Neural-network predictions (not first-principles results)

formula & theory & electron barrier [eV] \\
\hline
Mg(0001)/CdF2(111) interface & ML-r2SCAN+rVV10 with HSE06 band edges & -0.09 \\
Sn(100) on AlPO4(10−12) (berlinite structure) & ML-r2SCAN+rVV10 with HSE06 band edges & 2.65 \\
CuZn(110)/NaF(001) interface & ML-r2SCAN+rVV10 with HSE06 band edges & 4.11 \\
V(110)/BeO(11−20) interface & ML-r2SCAN+rVV10 with HSE06 band edges & 4.69 \\
Cu(111) on SrSnO3(001) (orthorhombic perovskite structure) & ML-r2SCAN+rVV10 with HSE06 band edges & 0.35 \\
Ti(0001)/HfSiO4(101) interface & ML-r2SCAN+rVV10 with HSE06 band edges & 2.50 \\
Cr(110)/Y2Si2O7(110) interface & ML-r2SCAN+rVV10 with HSE06 band edges & 1.89 \\
TiN(001)/PbWO4(101) interface & ML-r2SCAN+rVV10 with HSE06 band edges & 0.84 \\
Pd(111)/baddeleyite-structured HfO2(001) interface & ML-r2SCAN+rVV10 with HSE06 band edges & 2.29 \\
Rh(001) on CaMoO4(112) (scheelite structure) & ML-r2SCAN+rVV10 with HSE06 band edges & 1.05 \\
Ag(111)/TiO2-terminated SrTiO3(001) interface & ML-r2SCAN+rVV10 with HSE06 band edges & 0.27 \\
Tl(0001)/NaCl(110) interface & ML-r2SCAN+rVV10 with HSE06 band edges & 2.44 \\
Rh(111) on SnO2-ended BaSnO3(001) (cubic perovskite structure) & ML-r2SCAN+rVV10 with HSE06 band edges & 0.33 \\
Sb(0001)/ScPO4(100) interface & ML-r2SCAN+rVV10 with HSE06 band edges & 2.07 \\
Pd(001) on MgO(001) (rock salt structure) & ML-r2SCAN+rVV10 with HSE06 band edges & 3.97 \\
Ta(110)/MgWO4(−111) interface & ML-r2SCAN+rVV10 with HSE06 band edges & 0.72 \\
Pd(001)/LiCl(110) interface & ML-r2SCAN+rVV10 with HSE06 band edges & 4.14 \\
CuZn(110) on CdF2(111) (fluorite structure) & ML-r2SCAN+rVV10 with HSE06 band edges & 0.43 \\
RuAl(110)/Li3PO4(110) interface & ML-r2SCAN+rVV10 with HSE06 band edges & 4.46 \\
V(110)/Ta3N5(110) interface & ML-r2SCAN+rVV10 with HSE06 band edges & 0.24 \\
Bi(0001)/LaGaO3(120) interface & ML-r2SCAN+rVV10 with HSE06 band edges & 2.37 \\
Pd(111)/MgF2(110) interface & ML-r2SCAN+rVV10 with HSE06 band edges & 3.52 \\
Ir(111)/ZnTiO3(10−14) interface & ML-r2SCAN+rVV10 with HSE06 band edges & 1.84 \\